Surrogate-model predictions

zinc-blende Si0.5Ge0.5, complex formed by antimony on the silicon site and interstitial vanadium, ordered alloy by estimated HSE06 hybrid DFT → binding energy of the complex (positive = bound) for p-type limit, EF = Ev -0.45 eV
Ge (germanium), complex formed by a substitutional sulfur dopant and interstitial lithium by estimated HSE06 hybrid DFT → binding energy of the complex (positive = bound) for p-type limit, EF = Ev -0.13 eV
m-zirconium(IV) oxide, complex formed by silver on the zirconium site and arsenic on the oxygen site by ML-estimated HSE06 hybrid DFT (remark: shallow levels aren't counted) → (0/2-) level relative to the valence band maximum 3 eV
θ-Al2O3 (space group C2/m), Si on Al's site next to interstitial K by surrogate HSE06 hybrid DFT (remark: shallow levels aren't counted) → (2+/0) level's depth below the conduction band minimum 1.29 eV
3C-SiC (space group F-43m), Be on Si's site next to Ge on C's site by surrogate HSE06 hybrid DFT → binding energy of the complex (positive = bound) for Be_Si^- + Ge_C^0 → (Be_Si–Ge_C)^- 1.35 eV
HfO2 (space group Pca21), Mn on Hf's site next to Si on Hf's site by ML-predicted HSE06 hybrid DFT → binding energy of the complex (positive = bound) for neutral defects 0.34 eV
α-tin(II) oxide, complex formed by carbon on the oxygen site and potassium on the tin site by ML-predicted HSE06 hybrid DFT → binding energy of the complex (positive = bound) for neutral defects 0.49 eV
β-Si3N4 (space group P63/m), C on N's site next to Y on Si's site by ML-HSE06 hybrid DFT (remark: shallow levels aren't counted) → (-/2-) level relative to the valence band maximum 3.13 eV
bixbyite diindium trioxide, complex formed by arsenic on the indium site and strontium on the indium site by surrogate HSE06 hybrid DFT → binding energy of the complex (positive = bound) for neutral defects 2.55 eV
wurtzite ZnO (space group P63mc), Be on Zn's site next to S on O's site by ML-estimated HSE06 hybrid DFT → binding energy of the complex (positive = bound) for EF = Ev + Eg/2 0.25 eV
rutile germanium(IV) oxide (space group P42/mnm, No. 136), complex formed by carbon on the oxygen site and a germanium-site vacancy by surrogate HSE06 hybrid DFT → binding energy of the complex (positive = bound) for p-type limit, EF = Ev 5.63 eV
ZnSe (zinc monoselenide), complex formed by carbon on the selenium site and fluorine on the selenium site by estimated HSE06 hybrid DFT → binding energy of the complex (positive = bound) for p-type limit, EF = Ev 0.17 eV
Si (elemental silicon), complex formed by a substitutional antimony dopant and interstitial chromium by estimated HSE06 hybrid DFT → binding energy of the complex (positive = bound) for Sb_Si^+ + Cr_i^0 → (Sb_Si–Cr_i)^+ 0.08 eV
GaN (gallium mononitride), complex formed by silver on the gallium site and carbon on the nitrogen site by surrogate HSE06 hybrid DFT → binding energy of the complex (positive = bound) for p-type limit, EF = Ev 4.41 eV
HfZrO4 (space group Pc), C on O's site next to Sr on Hf's site, an ordered alloy by ML-HSE06 hybrid DFT (remark: shallow levels aren't counted) → (4+/2+) level relative to the valence band maximum 2.86 eV
AlN (aluminium nitride), complex formed by manganese on the aluminum site and zinc on the aluminum site by ML-predicted HSE06 hybrid DFT → binding energy of the complex (positive = bound) for n-type limit, EF = Ec -0.53 eV
Sc2O3 (scandium sesquioxide) (space group Ia-3, No. 206), migration of the Re_Sc–V_Sc pair, bixbyite, charge state -4 by estimated r2SCAN meta-GGA → migration barrier 2.77 eV
anatase titanium(IV) oxide (space group I41/amd, No. 141), complex formed by interstitial cobalt and interstitial potassium by ML-HSE06 hybrid DFT (remark: shallow levels aren't counted) → (3+/2+) level relative to the valence band maximum 2.64 eV
h-BN (space group P63/mmc), F on N's site next to Li on B's site by surrogate HSE06 hybrid DFT (remark: shallow levels aren't counted) → (+/0) level relative to the valence band maximum 1.73 eV
zinc-blende GaSb (space group F-43m), Y on Ga's site next to Zn on Ga's site by surrogate HSE06 hybrid DFT → binding energy of the complex (positive = bound) for EF = Ev + Eg/2 0.01 eV
rhombohedral perovskite lanthanum aluminium oxide, complex formed by copper on the lanthanum site and sodium on the aluminum site by estimated HSE06 hybrid DFT (remark: shallow levels aren't counted) → (-/2-) level relative to the valence band maximum 1.16 eV
cubic zinc monosulfide, complex formed by aluminum on the zinc site and interstitial vanadium by surrogate HSE06 hybrid DFT (remark: shallow levels aren't counted) → (+/0) level relative to the valence band maximum 2.67 eV
α-quartz silicon(IV) oxide (space group P3221, No. 154), complex formed by selenium on the oxygen site and interstitial nitrogen by ML-estimated HSE06 hybrid DFT → binding energy of the complex (positive = bound) for Se_O^0 + N_i^0 → (Se_O–N_i)^0 0.54 eV
MgO (magnesium monoxide), complex formed by yttrium on the magnesium site and interstitial hydrogen by ML-HSE06 hybrid DFT → binding energy of the complex (positive = bound) for neutral defects 3.34 eV
β-gallium sesquioxide (space group C2/m, No. 12), complex formed by interstitial iron and interstitial lithium by ML-HSE06 hybrid DFT (remark: shallow levels aren't counted) → (2+/+) level relative to the valence band maximum 3.29 eV
2H-tungsten(IV) selenide (space group P63/mmc, No. 194), complex formed by fluorine on the selenium site and potassium on the tungsten site by ML-estimated HSE06 hybrid DFT → binding energy of the complex (positive = bound) for F_Se^+ + K_W^0 → (F_Se–K_W)^+ 2.02 eV
InGaZnO4 (indium gallium zinc oxide) (space group P2/m, No. 10), complex formed by calcium on the indium site and calcium on the zinc site, ordered alloy by ML-HSE06 hybrid DFT → binding energy of the complex (positive = bound) for neutral defects 0.11 eV
C (carbon) (space group Fd-3m, No. 227), Ga_i diffusion, diamond-cubic, charge state +3 by ML-r2SCAN meta-GGA → migration barrier 2.29 eV
Si2N2O (disilicon dinitride oxide) (space group Cmc21, No. 36), complex formed by cadmium on the silicon site and an oxygen-site vacancy by ML-HSE06 hybrid DFT → binding energy of the complex (positive = bound) for Cd_Si^- + V_O^2+ → (Cd_Si–V_O)^+ 3.4 eV
YOF (yttrium oxide fluoride) (space group R-3m, No. 166), Sb_i diffusion, rhombohedral, charge state +5 by estimated r2SCAN meta-GGA → migration barrier 3.05 eV